Estimated by a model fitted to DFT

cubic CaO(100) deposited on orthorhombic antiperovskite Sr<sub>3</sub>SiO(010) by estimated r2SCAN+rVV10 → work of separation W<sub>sep</sub> 0.6 J/m²
cubic AlAs(100) deposited on tetragonal AlInAs<sub>2</sub>(001) [zincblende (100)] by estimated r2SCAN+rVV10 → work of separation W<sub>sep</sub> 1.6 J/m²
hexagonal Ru<sub>7</sub>B<sub>3</sub>(11-20) deposited on trigonal HfS<sub>2</sub>(0001) by estimated r2SCAN+rVV10 (remark: this method failed a lab check: work of separation) → work of separation W<sub>sep</sub> 1.4 J/m²
Pm-3m SrMg(110) on Pm-3m BaSnO3(100) by estimated r2SCAN+rVV10 (remark: this method failed a lab check: work of separation) → work of separation W<sub>sep</sub> 2.5 J/m²
zinc-blende ZnTe(110) deposited on orthorhombic PdSe<sub>2</sub>(001) by estimated r2SCAN+rVV10 → work of separation W<sub>sep</sub> 0.2 J/m²
tetragonal CuAu(110) deposited on rock-salt MgO(100) by estimated r2SCAN+rVV10 (remark: this method failed a lab check: work of separation) → work of separation W<sub>sep</sub> 0.8 J/m²
Pm-3m LuPd(110) on Fm-3m LaTe(100) by estimated r2SCAN+rVV10 → work of separation W<sub>sep</sub> 1.2 J/m²
Al<sub>3</sub>Sc(111)/ZnWO<sub>4</sub>(010) by estimated r2SCAN+rVV10 (remark: this method failed a lab check: a work of adhesion's change between two substrates) → work of separation W<sub>sep</sub> 1.3 J/m²
hexagonal ZrB<sub>2</sub>(10-11) deposited on fcc Ag(100) by estimated r2SCAN+rVV10 → work of separation W<sub>sep</sub> 2.4 J/m²
P6/mmm YCu5(10-10) on P63/mmc CrSb(0001) by estimated r2SCAN+rVV10 → work of separation W<sub>sep</sub> 2.4 J/m²
C15 MgCu<sub>2</sub>(100) deposited on cubic CsPbBr<sub>3</sub>(110) by estimated r2SCAN+rVV10 (remark: this method failed a lab check: work of separation) → work of separation W<sub>sep</sub> 0.7 J/m²
tetragonal Hf<sub>2</sub>Si(001) deposited on monoclinic Ba<sub>3</sub>P<sub>14</sub>(010) by estimated r2SCAN+rVV10 (remark: this method failed a lab check: work of separation) → work of separation W<sub>sep</sub> 2.9 J/m²
cubic YB<sub>6</sub>(111) deposited on tetragonal Sn(110) by estimated r2SCAN+rVV10 → work of separation W<sub>sep</sub> 1 J/m²
fcc Ac(100) deposited on tetragonal PbTiO<sub>3</sub>(100) by estimated r2SCAN+rVV10 (remark: this method failed a lab check: work of separation) → work of separation W<sub>sep</sub> 2.8 J/m²
Fm-3m Ir(111) on P6/mmm NdGa2(10-11) by estimated r2SCAN+rVV10 → work of separation W<sub>sep</sub> 3.9 J/m²
C2/m TaSb2(10-1) on Pm-3m ZrRh3(111) by estimated r2SCAN+rVV10 → work of separation W<sub>sep</sub> 2.6 J/m²
bcc Ra(110) deposited on MAX-phase Ti<sub>2</sub>AlN(0001) by estimated r2SCAN+rVV10 → work of separation W<sub>sep</sub> 1.6 J/m²
chalcopyrite AgGaTe<sub>2</sub>(110) deposited on rhombohedral RbNdS<sub>2</sub>(10-14) by estimated r2SCAN+rVV10 → work of separation W<sub>sep</sub> 0.4 J/m²
orthorhombic W<sub>2</sub>C(010) deposited on hexagonal GaS(0001) by estimated r2SCAN+rVV10 (remark: this method failed a lab check: work of separation) → work of separation W<sub>sep</sub> 1.2 J/m²
bcc Na(100) deposited on hexagonal BaAgP(10-10) by estimated r2SCAN+rVV10 (remark: this method failed a lab check: work of separation) → work of separation W<sub>sep</sub> 0.6 J/m²
tetragonal Ca<sub>4</sub>Sb<sub>2</sub>O(001) deposited on tetragonal Sr<sub>3</sub>SiO<sub>5</sub>(101) by estimated r2SCAN+rVV10 → work of separation W<sub>sep</sub> 1 J/m²
hexagonal MoC(10-10) deposited on TiSi<sub>2</sub>(010) (Fddd) by estimated r2SCAN+rVV10 → work of separation W<sub>sep</sub> 3.8 J/m²
A15 Cr<sub>3</sub>Si(110) deposited on hexagonal HfB<sub>2</sub>(10-11) by estimated r2SCAN+rVV10 → work of separation W<sub>sep</sub> 5 J/m²
Ir(111) on SiC(110) (zinc blende structure) by estimated r2SCAN+rVV10 (remark: this method failed its lab check) → work of separation W<sub>sep</sub> 4.1 J/m²